Neural-network predictions for known or invented materials:

Q: What does ML-r²SCAN+rVV10 with HSE06 band edges give for a vacant Cs site in Cs4SiTe4 in P-43m (at the allowed chemical potentials that minimize its formation energy) (remark: further charges may be stable)?
A: The ΔHf (EF = E_VBM + Eg/2) is 0.44 eV.

Q: What does ML-r²SCAN with HSE06 band edges give for substitutional N on the O site in WTi5CaSr3O17 in P21 (at the allowed chemical potentials that minimize its formation energy) (remark: further charges may be stable)?
A: The ΔHf (EF = E_VBM + Eg/2) is 2.22 eV.

Task: estimate the ML model of the study of a defect (r²SCAN, against HSE06's band edges) result for substitutional I on the O site in AcLaO2S in P3m1 (remark: further charges may be stable).
Answer: formation energy of the defect with the Fermi level at mid-gap, under growth conditions that favour it 1.69 eV

Q: What does ML-r²SCAN with HSE06 band edges give for substitutional Ba on the K site in Ta2RbKO6 in I4/mmm (at the allowed chemical potentials that minimize its formation energy) (remark: further charges may be stable)?
A: The ΔHf (EF = E_VBM + Eg/2) is -1.77 eV.

Task: estimate the ML-r²SCAN with HSE06 band edges result for an interstitial H atom in AlZn2CuSe4 in I-42m (at the allowed chemical potentials that minimize its formation energy) (remark: further charges may be stable).
Answer: ΔHf (EF = E_VBM + Eg/2) 1.99 eV

Q: What does ML-r²SCAN with HSE06 band edges give for a vacant Sr site in Zn5SrAs4 in P-3m1 (at the allowed chemical potentials that minimize its formation energy) (remark: further charges may be stable)?
A: The ΔHf (EF = E_VBM + Eg/2) is -0.09 eV.

Q: What does an ML model of the study of a defect (r²SCAN+rVV10, against HSE06's band edges) give for an interstitial H atom in PbS in Pnma (remark: further charges may be stable)?
A: The formation energy of the defect with the Fermi level at mid-gap, under growth conditions that favour it is 1.14 eV.

Task: estimate the ML-r²SCAN with HSE06 band edges result for a vacant Bi site in AuBi2KS4 in Cmc21 (at the allowed chemical potentials that minimize its formation energy) (remark: further charges may be stable).
Answer: ΔHf (EF = E_VBM + Eg/2) 1.22 eV

Q: What does ML-r²SCAN+rVV10 with HSE06 band edges give for substitutional Nd on the Zn site in Zn2CdMgSe4 in I-42m (at the allowed chemical potentials that minimize its formation energy) (remark: further charges may be stable)?
A: The ΔHf (EF = E_VBM + Eg/2) is 1.06 eV.

Q: What does ML-r²SCAN with HSE06 band edges give for substitutional Fe on the Hf site in TiHf3Sr4O12 in P-1 (at the allowed chemical potentials that minimize its formation energy) (remark: further charges may be stable)?
A: The ΔHf (EF = E_VBM + Eg/2) is 0.48 eV.

Q: What does ML-r²SCAN with HSE06 band edges give for a vacant O site in ScAgSr2O4 in P4/mmm (at the allowed chemical potentials that minimize its formation energy) (remark: further charges may be stable)?
A: The ΔHf (EF = E_VBM + Eg/2) is 2.47 eV.

Task: estimate the ML-r²SCAN+rVV10 with HSE06 band edges result for interstitial S in RbCuHfS3 in P31m (in the growth that favours it most) (remark: further charges may be stable).
Answer: ΔHf (EF = E_VBM + Eg/2) 1.66 eV

Q: What does ML-r²SCAN+rVV10 with HSE06 band edges give for an interstitial H atom in Bi2Te2S in R-3m (at the allowed chemical potentials that minimize its formation energy) (remark: further charges may be stable)?
A: The ΔHf (EF = E_VBM + Eg/2) is 1.35 eV.

Task: estimate the ML model of the study of a defect (r²SCAN, against HSE06's band edges) result for substitutional Ti on the Te site in Sn2PaIn3Te6 in C2/m (remark: further charges may be stable).
Answer: formation energy of the defect with the Fermi level at mid-gap, under growth conditions that favour it 2.72 eV

Task: estimate the ML-r²SCAN+rVV10 with HSE06 band edges result for N on Se's site in ScPSe3S in P-1 (in the growth that favours it most) (remark: further charges may be stable).
Answer: ΔHf (EF = E_VBM + Eg/2) 1.40 eV

Q: What does ML-r²SCAN with HSE06 band edges give for Pd on Si's site in MgAl2SiN4 in I-42m (in the growth that favours it most) (remark: further charges may be stable)?
A: The ΔHf (EF = E_VBM + Eg/2) is 6.59 eV.